Properties predicted by machine learning for real and hypothetical materials (not calculations):

Q: What does ML-HSE06 give for Sr7Cr2Si5N14 [Fd-3m, #227]?
A: The formation energy is -1.07 eV/atom.

Task: estimate the ML-r2SCAN with HSE06's shift result for glassy BiGeSe (atomic ratio Bi:Ge:Se = 15:6:79) (remark: a learned potential made the glass; this method failed a lab check).
Answer: predicted Tauc gap 1.38 eV

Q: What does ML-r2SCAN with HSE06 band edges give for a LaZn contact to SiGe(001) (remark: this method failed a lab check)?
A: The electron barrier is 0.33 eV.

Task: estimate the ML-HSE06 result for the (12-2) surface of BiCdVO5 [P1] (from the bulk band edges).
Answer: ionization energy 7.78 eV

Task: estimate the ML-r2SCAN+rVV10 result for a film of cubic Laves phase YNi2(111) on α-Ta(111) (remark: this method failed a lab check).
Answer: work of separation 3.89 J/m²

Task: estimate the ML-r2SCAN result for SrCu2Al5 intermetallic [Immm, #71].
Answer: formation energy -0.31 eV/atom

Q: What does ML-r2SCAN+U+rVV10 and HSE06 give for C4H8CuN2O6 [C2/c, #15]?
A: The electronic permittivity is 2.54.

Task: estimate the ML-r2SCAN result for NaLaNb4PtO14 [R-3m, #166].
Answer: formation energy -2.67 eV/atom